Surrogate-model predictions

ML-predicted r²SCAN+rVV10 gives cubic YRh2(110) on top of orthorhombic TaB(010) a work of separation W_sep of 4.95 J/m^2.

ML-predicted r²SCAN+rVV10 gives cubic Ca(100) on top of hexagonal Ru2B3(10-12) a work of separation W_sep of 2.68 J/m^2.

ML-predicted r²SCAN+rVV10 gives Fm-3m Co(110) on I4/mcm Fe2B(101) a work of separation W_sep of 4.12 J/m^2.

ML-predicted r²SCAN+rVV10 gives rhombohedral GeSb2Te4(0001) on top of cubic CdF2(110) a work of separation W_sep of 0.39 J/m^2.

ML-predicted r²SCAN+rVV10 predicts that tetragonal TiAl(101) on top of tetragonal SnF4(001) (remark: this method failed a lab check: work of separation) has a work of separation W_sep of 2.27 J/m^2.

ML-predicted r²SCAN+rVV10 gives tetragonal Ta2B(001) on top of tetragonal Mo2N(001) a work of separation W_sep of 5.46 J/m^2.

ML-predicted r²SCAN+rVV10 gives monoclinic NbAs2(10-1) on top of rhombohedral InGaZnO4(11-20) (remark: this method failed a lab check: work of separation) a work of separation W_sep of 0.88 J/m^2.

ML-predicted r²SCAN+rVV10 predicts that Fm-3m LaSb(100) on I4/mcm Ta2B(101) has a work of separation W_sep of 2.28 J/m^2.

ML-predicted r²SCAN+rVV10 predicts that orthorhombic Pt2Ge3(100) on top of rhombohedral InSe(0001) (remark: this method failed a lab check: work of separation) has a work of separation W_sep of 0.77 J/m^2.

ML-predicted r²SCAN+rVV10 gives Fm-3m ThO2(111) on Fm-3m BaF2(111) a work of separation W_sep of 0.52 J/m^2.

ML-predicted r²SCAN+rVV10 predicts that cubic NdPt2(110) on top of cubic VIr3(110) has a work of separation W_sep of 4.52 J/m^2.

ML-predicted r²SCAN+rVV10 predicts that cubic NaBr(100) on top of monoclinic InTaO4(110) has a work of separation W_sep of 0.39 J/m^2.

ML-predicted r²SCAN+rVV10 predicts that CoAl(110) on top of PdSi(011) (remark: this method has passed no lab check, and failed one on pairs that react) has a work of separation W_sep of 2.99 J/m^2.

ML-predicted r²SCAN+rVV10 gives cubic Ra(110) on top of trigonal Pr2O3(01-11) (remark: this method failed a lab check: work of separation) a work of separation W_sep of 0.7 J/m^2.

ML-predicted r²SCAN+rVV10 predicts that rhombohedral SrCeN2(10-14) on top of orthorhombic NaMgF3(101) has a work of separation W_sep of 1.89 J/m^2.

ML-predicted r²SCAN+rVV10 gives cubic Co2FeAl(110) on top of cubic Sc2O3(110) (remark: this method failed a lab check: work of separation) a work of separation W_sep of 1.09 J/m^2.